Task: estimate the ML-r2SCAN result for the (111) surface of Na8TiAs4 (Fd-3m).
Answer: surface formation energy 0.3 J m-2

Q: What does ML-r2SCAN+rVV10 give for In12Ge5Se28 (No. 1)?
A: The bulk modulus B is 26 GPa.

Task: estimate the ML-r2SCAN+rVV10 with HSE06 band edges result for F-43m AlP(110) on Pnma LaAsS(001).
Answer: VBM of the film relative to the substrate -0.7 eV

Q: What does ML-r2SCAN give for La3In2Sn2 (C2/m)?
A: The plasma energy is 2.5 eV.

Q: What does ML-HSE06 give for Ra3CaMn2Ge4O14 (No. 14)?
A: The optical permittivity ε_opt is 3.1.

Q: What does ML-r2SCAN give for the Ru–V antisite pair in Hf2V3Ru (No. 194) (charge: 0)?
A: The antisite pair formation energy (nearby sites) is 0.4 eV.

Q: What does ML-r2SCAN with hybrid band edges give for the P0.9Dy0.1O1.75N0.44/4H-SiC interface (remark: a learned potential made the glass; this method failed a lab check; 4f levels left out)?
A: The conduction-edge offset (barrier for electrons) is 3.9 eV.

Task: estimate the ML-r2SCAN+rVV10 result for the (010) surface of Ba3Bi2O (Cmcm).
Answer: E_vac − E_F 2.0 eV

Task: estimate the ML-r2SCAN result for Rb8Co3O8 (No. 1).
Answer: total (electronic + ionic) dielectric constant 10

Task: estimate the ML-DD-RSH-CAM result for a Mg-for-Ga substitution (Mg(Ga)) in ordered Ga0.5Al0.5P (No. 160) (remark: further charges may be stable).
Answer: (-/0) defect level above the top of the valence band 0.1 eV

Q: What does ML-PBEsol + SOC give for GaAl2 (No. 225)?
A: The intrinsic resistivity at 300 K is 5 micro-ohm cm.

Q: What does ML-r2SCAN+rVV10 give for amorphous Si0.55Hf0.45O2 (remark: a learned potential made the glass)?
A: The formation energy E_f is -3.3 eV atom⁻¹.